ML-DFT (r2SCAN) predicts that Ag2(BF4)F2 [Pm] has a formation energy of -2.05 eV/atom.
ML-r²SCAN+rVV10 predicts that monoclinic CaLa2YTe4 [#10] has a formation energy of -1.78 eV/atom.
ML-DFT (r2SCAN) gives orthorhombic NH4AgI3 [#63] a formation energy of -0.39 eV/atom.
ML-r²SCAN+rVV10 gives cubic ZnIn13Sb13MoP26 [#216] a formation energy of -0.09 eV/atom.
ML-r²SCAN+rVV10 predicts that tetragonal ordered Tl2SeI1.5Br4Cl0.5 [#87] has a formation energy of -0.52 eV/atom.
ML-DFT (r2SCAN) predicts that hexagonal Cr6C5N [#189] has a formation energy of -0.07 eV/atom.
ML-HSE06+D3 predicts that triclinic RbKSnSeS2 [#2] has a formation energy of -1.02 eV/atom.
ML-DFT (r2SCAN) gives triclinic Ga7P6 [#2] a formation energy of -0.33 eV/atom.
ML-r²SCAN+U gives monoclinic MnAlZrO5 [#14] a formation energy of -3.08 eV/atom.
ML-DFT (r2SCAN) predicts that hexagonal ScNi2Al [#194] has a formation energy of -0.57 eV/atom.
ML-DFT (r2SCAN) predicts that monoclinic Co2AuS2Br5 [#4] has a formation energy of -0.35 eV/atom.
ML-r²SCAN+rVV10 gives orthorhombic Y2InSn3 [#65] a formation energy of -0.63 eV/atom.
ML-r²SCAN+rVV10 gives cubic NiAl32Sb32 [#215] a formation energy of -0.21 eV/atom.
ML-hybrid DFT (HSE06) predicts that monoclinic C4H9ClO2S [#14] has a formation energy of -0.39 eV/atom.
ML-DFT (r2SCAN) gives trigonal ordered Ba0.25Sr0.75SbRu [#164] a formation energy of -0.57 eV/atom.
ML-DFT (r2SCAN) gives monoclinic V7Ga3 [#12] a formation energy of -0.24 eV/atom.
ML-DFT (r2SCAN) gives La4Sn3N8 [P3m1] a formation energy of -0.79 eV/atom.
ML-DFT (r2SCAN) gives orthorhombic Tb5FeSi3 [#57] a formation energy of -0.64 eV/atom.
ML-r²SCAN+rVV10 predicts that monoclinic C12H6O4Se4 [#14] has a formation energy of -0.12 eV/atom.
ML-DFT (r2SCAN) predicts that monoclinic YGa2Cu3Au [#12] has a formation energy of -0.37 eV/atom.
ML-rev-vdW-DF2 predicts that Cu2GaBS4 [I-42m] has a formation energy of -0.48 eV/atom.
ML-DFT (r2SCAN) gives tetragonal Ta3Te2 [#139] a formation energy of -0.26 eV/atom.
ML-DFT (r2SCAN) gives TiRh3Ga2 [P63/m] a formation energy of -0.83 eV/atom.
ML-DFT (r2SCAN) gives Y2PdThO6 [P4/mmm] a formation energy of -3.17 eV/atom.